These calculated values have been blurred a little, so none is exact

| Formula | Symmetry | System | Theory | Remark | Result |
|---|---|---|---|---|---|
| monoclinic HfO₂ | - | F–Si defect pair (Fᵢ–Si_Hf) | approximate HSE06 | the host may rearrange around Si_Hf–F_i(0); Si_Hf–F_i can rearrange into a lower defect; the host may rearrange around F_i(0); F_i can rearrange into a lower defect | binding energy (Si_Hf[0] + Fᵢ[0] → (Si_Hf-Fᵢ)[0], energy cost of separating the pair) 0.95 eV |
| α-quartz SiO₂ | P3₂21, no. 154 | S–Ge defect pair (S_O–Ge_Si) | approximate HSE06 | Ge_Si–S_O(+3) may not be converged; the host may rearrange around Ge_Si–S_O(+3); S_O(+2) may not be converged; the host may rearrange around S_O(+2) | binding energy (Fermi energy at the valence band edge, energy cost of separating the pair) 1.54 eV |
| hexagonal GaN | - | H–S defect pair (Hᵢ–S_N) | approximate HSE06 | - | binding energy (S_N[+] + Hᵢ[+] → (S_N-Hᵢ)[2+], energy cost of separating the pair) -0.44 eV |
| HfZrO4 | Pc | La on Hf's site next to Sr on Hf's site, an ordered alloy | approximate HSE06 | - | binding energy (La_Hf[-] + Sr_Hf[2-] → (La_Hf-Sr_Hf)[3-], energy cost of separating the pair) -0.34 eV |
| monoclinic Ga₂O₃ | - | Mg–Ca defect pair (Mg_Ga–Ca_Ga) | approximate HSE06 | - | binding energy (Ca_Ga[-] + Mg_Ga[-] → (Ca_Ga-Mg_Ga)[2-], energy cost of separating the pair) -0.32 eV |